# Predictions of a model fitted to DFT

Al0.14Si0.22S0.64 glass by ML-HSE06 (remark: a learned potential made the glass) -> predicted gap without tail states 3.61 eV
Si0.04As0.35Te0.39S0.22 glass by ML-HSE06 (remark: a learned potential made the glass) -> predicted gap without tail states 1.68 eV
Sb0.13Te0.87 glass by ML-HSE06 (remark: a learned potential made the glass) -> predicted gap without tail states 1.05 eV
strontium silicon titanium oxynitride glass (Si/(Sr+Si+Ti) = 0.33, Ti/(Sr+Si+Ti) = 0.06, N/(N+O) = 0.18) by ML-r2SCAN (remark: a learned potential made the glass) -> predicted gap with tail states 2.80 eV